Learned estimates of DFT results for real and hypothetical materials (not calculations):

crystal & symmetry & system & functional & remark & result \\
\hline
Ti2HfC2 & C2/c & - & ML-r2SCAN & - & free-carrier plasma frequency 3.40 eV \\
ordered Ti0.75Hf0.25Au2 & P3m1 & (01-13) slab & ML-r2SCAN & - & γ_surf 1.38 J/m² \\
Zn5Au2Ba & Immm & - & ML-r2SCAN & - & estimated VBM–CBM gap 0.00 eV \\
GeSi2 & Cmcm & - & ML-r2SCAN & - & static relative permittivity 12.7 \\
ZrPtNi2O6 & Fm-3m & - & ML-r2SCAN & - & conduction-band effective mass 1.03 m_e \\
Al4Ni5Mn7 & P-43m & - & ML-r2SCAN & - & E_form -0.34 eV/atom \\
CoIn/a-ZrO2 stack & - & - & ML-r2SCAN & a learned potential made the glass & unrelaxed work of separation 0.42 J/m² \\
Ta2Si on β-Ga2O3(100) & - & - & ML-r²SCAN with HSE06 band edges & this method failed a lab check & Schottky barrier Φ_n 0.28 eV \\
WTe3O12 & P2 & - & ML-r2SCAN & - & effective hole mass 6.0 m_e \\
Li4P2Se6 & P-3m1 & - & ML-r2SCAN & - & static relative permittivity 12.5 \\
TiC (100)/monolayer PtS2 junction & - & - & ML-r²SCAN+rVV10 with HSE06 band edges & this method failed a lab check & Schottky barrier Φ_n 0.72 eV \\
Co2Th2SiC & Immm & - & ML-r2SCAN & - & free-carrier plasma frequency 2.58 eV \\